Values estimated by a neural network (not calculations).

According to ML-r2SCAN meta-GGA, LaAsSe3 in Pna21 has an effective electron mass in the c direction of 0.9 m₀.
According to ML-r2SCAN meta-GGA, SrLu2Zr3O10 in Cm has an effective electron mass in the c direction of 1.5 m₀.
At the ML-r2SCAN meta-GGA level, Li3Ba2BiO6 in Fddd shows an effective electron mass in the c direction of 0.6 m₀.
At the ML-r2SCAN+rVV10 level, AuSbF$_{7}$ in No. 14 shows an effective electron mass in the c direction of 7 m₀.
At the ML-r2SCAN meta-GGA level, CrHgKS$_{3}$ in No. 63 shows an effective electron mass in the c direction of 1.0 m₀.
According to ML-r2SCAN+rVV10, Ba$_{2}$Li$_{2}$SbP in No. 143 has an effective electron mass in the c direction of 0.6 m₀.
According to ML-r2SCAN meta-GGA, Nb$_{2}$SrO$_{6}$ in No. 193 has an effective electron mass in the c direction of 7 m₀.
According to ML-r2SCAN meta-GGA, Ce2N2S in Immm has an effective electron mass in the c direction of 12 m₀.
At the ML-r2SCAN meta-GGA level, B₈Cs₃K₄Rb in P4̄2c shows an effective electron mass in the c direction of 1.0 m₀.
At the ML-r2SCAN meta-GGA level, Cs2NaTiF6 in P21 shows an effective electron mass in the c direction of 29 m₀.
At the ML-r2SCAN meta-GGA level, Pb$_{2}$In$_{2}$BeSc$_{4}$Se$_{8}$S$_{2}$ in No. 2 shows an effective electron mass in the c direction of 1.0 m₀.
At the ML-r2SCAN meta-GGA level, RhScO$_{3}$ in No. 155 shows an effective electron mass in the c direction of 1.8 m₀.
According to ML-r2SCAN meta-GGA, InCu$_{2}$O$_{4}$ in No. 88 has an effective electron mass in the c direction of 1.4 m₀.
At the ML-r2SCAN meta-GGA level, BiSrO$_{2}$I in No. 63 shows an effective electron mass in the c direction of 0.6 m₀.
According to ML-r2SCAN+rVV10, Ca$_{6}$P$_{2}$Se$_{3}$ in No. 167 has an effective electron mass in the c direction of 0.5 m₀.
According to ML-r2SCAN+rVV10, VAuCs$_{2}$Se$_{4}$ in No. 70 has an effective electron mass in the c direction of 9 m₀.
According to ML-r2SCAN+rVV10, TlRbBr$_{2}$ in No. 123 has an effective electron mass in the c direction of 0.5 m₀.
According to ML-r2SCAN meta-GGA, BaNb2Bi2TeO11 in P1 has an effective electron mass in the c direction of 1.5 m₀.
At the ML-r2SCAN meta-GGA level, BaGeS$_{4}$H$_{2}$ in No. 122 shows an effective electron mass in the c direction of 0.7 m₀.
According to ML-r2SCAN+U, CaMn15Si10GeO40 in P21 has an effective electron mass in the c direction of 0.9 m₀.
According to ML-r2SCAN meta-GGA, Al$_{2}$PbS$_{4}$ in No. 62 has an effective electron mass in the c direction of 1.3 m₀.
According to ML-r2SCAN meta-GGA, NiSrOS in No. 129 has an effective electron mass in the c direction of 4 m₀.
According to ML-r2SCAN meta-GGA, ScBa$_{2}$HO$_{3}$ in No. 107 has an effective electron mass in the c direction of 1.9 m₀.
At the ML-r2SCAN meta-GGA level, KCaLaH6 in P-6 shows an effective electron mass in the c direction of 0.9 m₀.
At the ML-r2SCAN+rVV10 level, Ag$_{12}$Rb$_{3}$I$_{3}$Br$_{5}$Cl$_{7}$ in No. 82 shows an effective electron mass in the c direction of 0.4 m₀.
At the ML-r2SCAN meta-GGA level, Mo$_{2}$BiRbO$_{8}$ in No. 2 shows an effective electron mass in the c direction of 4 m₀.
According to ML-r2SCAN meta-GGA, UBa$_{3}$P$_{4}$ in No. 42 has an effective electron mass in the c direction of 8 m₀.
According to ML-r2SCAN meta-GGA, CsSbAs in Fmmm has an effective electron mass in the c direction of 0.5 m₀.
At the ML-r2SCAN+rVV10 level, Na4RaSb2 in R-3m shows an effective electron mass in the c direction of 0.17 m₀.
According to ML-r2SCAN+rVV10, GaMnMg$_{10}$La$_{3}$Te$_{2}$Se$_{15}$ in No. 2 has an effective electron mass in the c direction of 1.2 m₀.
At the ML-r2SCAN meta-GGA level, LuFr$_{6}$O$_{9}$F$_{3}$ in No. 4 shows an effective electron mass in the c direction of 4 m₀.
At the ML-r2SCAN meta-GGA level, Bi$_{12}$Ga$_{3}$AlO$_{24}$ in No. 36 shows an effective electron mass in the c direction of 0.7 m₀.